Surrogate-model predictions

| Compound | Theory | Remark | Result |
|---|---|---|---|
| AgMg(110) in contact with CoO-terminated PtCoO2(01−11) | estimated r2SCAN+rVV10 | this method has passed no lab check, and failed one on pairs that react | ideal work of separation (W_sep) 2.31 J/m² |
| hexagonal Co(0001) on a cubic Fe(110) substrate | estimated r2SCAN+rVV10 | - | separation work 5.33 J/m² |
| L10 NbIr(100) on a hexagonal InGaO3(11-20) substrate | estimated r2SCAN+rVV10 | this method failed a lab check: work of separation | separation work 2.87 J/m² |
| hexagonal MoN(10-10) on an orthorhombic InGaN2(100) [wurtzite (11-20)] substrate | estimated r2SCAN+rVV10 | this method failed a lab check: work of separation | separation work 2.5 J/m² |
| Im-3m Ra(110) on P63/mmc AuSn(10-11) | estimated r2SCAN+rVV10 | - | separation work 1.78 J/m² |
| tetragonal Nb4N5(100) on a rhombohedral TlBiS2(0001) substrate | estimated r2SCAN+rVV10 | this method failed a lab check: work of separation | separation work 1.08 J/m² |
| rhombohedral Ba2BiSbO6(01-12) on a hexagonal InGaO3(11-20) substrate | estimated r2SCAN+rVV10 | - | separation work 1.49 J/m² |
| L12 ScRh3(111) on a cubic DyH2(111) substrate | estimated r2SCAN+rVV10 | - | separation work 2.64 J/m² |
| fcc Au(110) on a cubic ZrRh3(110) substrate | estimated r2SCAN+rVV10 | - | separation work 4.24 J/m² |
| antifluorite Rh2P(110) on a cubic NaCl(100) substrate | estimated r2SCAN+rVV10 | this method failed a lab check: work of separation | separation work 0.44 J/m² |
| Ni(001) in contact with O-terminated PdCoO2(0001) | estimated r2SCAN+rVV10 | this method has passed no lab check, and failed one on pairs that react | ideal work of separation (W_sep) 4.23 J/m² |
| Fm-3m ScSe(100) on I4/m Zr5Te4(110) | estimated r2SCAN+rVV10 | - | separation work 0.88 J/m² |